A missing S atom (V<sub>S</sub>) in ordered Cd<sub>0.75</sub>Zn<sub>0.25</sub>S [P-43m] (in the growth limit that most favours this defect) was studied in ML-r²SCAN+rVV10 with HSE06 band edges (remark: further charges may be stable), where its formation energy with Fermi level at valence band top (charge +2) equals -0.96 eV. Sn vacancy in Ag2ZnSnTe4 [I-4] (in the growth that favours it most) was studied in ML-r²SCAN with HSE06 band edges (remark: further charges may be stable), where its formation energy with Fermi level at valence band top (charge +2) equals 1.57 eV. A Nb-on-W substitution (Nb<sub>W</sub>) in LiCrW<sub>2</sub>O<sub>8</sub> [P2/c] (in the growth limit that most favours this defect) was studied in ML-r²SCAN with HSE06 band edges (remark: further charges may be stable), where its formation energy with Fermi level at valence band top (charge +2) equals 0.95 eV. Within ML-r²SCAN with HSE06 band edges, a N-on-S substitution (N<sub>S</sub>) in cubic spinel AgIn<sub>5</sub>S<sub>8</sub> [F-43m] (in the growth limit that most favours this defect) (remark: further charges may be stable) is found to have a formation energy with Fermi level at valence band top (charge +2) of 2.55 eV. A Nb-on-Zr substitution (Nb<sub>Zr</sub>) in ferroelectric orthorhombic ZrO<sub>2</sub> (in the growth limit that most favours this defect) was studied in ML-r²SCAN with HSE06 band edges (remark: further charges may be stable), where its formation energy with Fermi level at valence band top (charge +2) equals -3.48 eV. Cl on Zn's site in BiZnO2Cl [P1] (in the growth that favours it most) was studied in ML-r²SCAN with HSE06 band edges (remark: further charges may be stable), where its formation energy with Fermi level at valence band top (charge +2) equals 1.20 eV. Within ML-r²SCAN with HSE06 band edges, the Ti self-interstitial (Ti<sub>i</sub>) in Sr<sub>6</sub>HfTi<sub>2</sub>O<sub>12</sub> [R-3m] (in the growth limit that most favours this defect) (remark: further charges may be stable) is found to have a formation energy with Fermi level at valence band top (charge +2) of -4.44 eV. Within ML-r²SCAN+rVV10 with HSE06 band edges, an In-on-F substitution (In<sub>F</sub>) in BaSb<sub>2</sub>F<sub>12</sub> [P-1] (in the growth limit that most favours this defect) (remark: further charges may be stable) is found to have a formation energy with Fermi level at valence band top (charge +2) of -5.47 eV. The Mn self-interstitial (Mn<sub>i</sub>) in NiMnSi<sub>2</sub>O<sub>6</sub> [P2<sub>1</sub>/c] (in the growth limit that most favours this defect) was studied in ML-r²SCAN+rVV10 with HSE06 band edges (remark: further charges may be stable), where its formation energy with Fermi level at valence band top (charge +2) equals -1.37 eV. Within ML-r²SCAN with HSE06 band edges, a Te-on-O antisite defect (Te<sub>O</sub>) in Pr<sub>2</sub>O<sub>2</sub>Te [I4/mmm] (in the growth limit that most favours this defect) (remark: further charges may be stable) is found to have a formation energy with Fermi level at valence band top (charge +2) of 3.90 eV. Within ML-r²SCAN+rVV10 with HSE06 band edges, a missing Hg atom (V<sub>Hg</sub>) in HgSe [F-43m] (in the growth limit that most favours this defect) (remark: further charges may be stable) is found to have a formation energy with Fermi level at valence band top (charge +2) of 1.29 eV. The Te self-interstitial (Te<sub>i</sub>) in ZnGa<sub>2</sub>Te<sub>4</sub> [I-4] (in the growth limit that most favours this defect) was studied in ML-r²SCAN+rVV10 with HSE06 band edges (remark: further charges may be stable), where its formation energy with Fermi level at valence band top (charge +2) equals 1.72 eV. Within ML-r²SCAN with HSE06 band edges, a P-on-S substitution (P<sub>S</sub>) in In<sub>2</sub>S<sub>3</sub> [Cc] (in the growth limit that most favours this defect) (remark: further charges may be stable) is found to have a formation energy with Fermi level at valence band top (charge +2) of 0.71 eV. A missing Li atom (V<sub>Li</sub>) in Li<sub>2</sub>SrSnS<sub>4</sub> [I-42m] (in the growth limit that most favours this defect) was studied in ML-r²SCAN with HSE06 band edges (remark: further charges may be stable), where its formation energy with Fermi level at valence band top (charge +2) equals 0.59 eV. Interstitial Y in MgY2Se4 [Fd-3m] (in the growth that favours it most) was studied in ML-r²SCAN with HSE06 band edges (remark: further charges may be stable), where its formation energy with Fermi level at valence band top (charge +2) equals -2.15 eV. The O self-interstitial (O<sub>i</sub>) in TiZnSnBi<sub>6</sub>As<sub>2</sub>O<sub>19</sub> [P-1] (in the growth limit that most favours this defect) was studied in ML-r²SCAN with HSE06 band edges (remark: further charges may be stable), where its formation energy with Fermi level at valence band top (charge +2) equals 1.13 eV. Within ML-r²SCAN+rVV10 with HSE06 band edges, a missing Ta atom (V<sub>Ta</sub>) in Tl<sub>3</sub>TaSeS<sub>3</sub> [R3m] (in the growth limit that most favours this defect) (remark: further charges may be stable) is found to have a formation energy with Fermi level at valence band top (charge +2) of 0.96 eV. Within ML-r²SCAN with HSE06 band edges, a missing Te atom (V<sub>Te</sub>) in AgMg<sub>2</sub>AlTe<sub>4</sub> [I-42m] (in the growth limit that most favours this defect) (remark: further charges may be stable) is found to have a formation energy with Fermi level at valence band top (charge +2) of 1.20 eV. Within ML-r²SCAN with HSE06 band edges, a missing Ga atom (V<sub>Ga</sub>) in GaB<sub>3</sub>N<sub>4</sub> [Cm] (in the growth limit that most favours this defect) (remark: further charges may be stable) is found to have a formation energy with Fermi level at valence band top (charge +2) of 5.52 eV. V on In's site in In6WSe12 [R-3] (in the growth that favours it most) was studied in ML-r²SCAN with HSE06 band edges (remark: further charges may be stable), where its formation energy with Fermi level at valence band top (charge +2) equals -0.37 eV. Within ML-r²SCAN with HSE06 band edges, interstitial Se in CaPdSe3 [Pnma] (in the growth that favours it most) (remark: further charges may be stable) is found to have a formation energy with Fermi level at valence band top (charge +2) of 1.23 eV. A missing Sn atom (V<sub>Sn</sub>) in Sr<sub>2</sub>MgSnO<sub>5</sub> [P2<sub>1</sub>] (in the growth limit that most favours this defect) was studied in ML-r²SCAN with HSE06 band edges (remark: further charges may be stable), where its formation energy with Fermi level at valence band top (charge +2) equals 3.26 eV. The Sb self-interstitial (Sb<sub>i</sub>) in B<sub>3</sub>InSb<sub>4</sub> [P-43m] (in the growth limit that most favours this defect) was studied in ML-r²SCAN+rVV10 with HSE06 band edges (remark: further charges may be stable), where its formation energy with Fermi level at valence band top (charge +2) equals 3.95 eV. A missing Sc atom (V<sub>Sc</sub>) in La<sub>4</sub>Sc<sub>3</sub>InO<sub>12</sub> [P-1] (in the growth limit that most favours this defect) was studied in ML-r²SCAN with HSE06 band edges (remark: further charges may be stable), where its formation energy with Fermi level at valence band top (charge +2) equals 3.16 eV.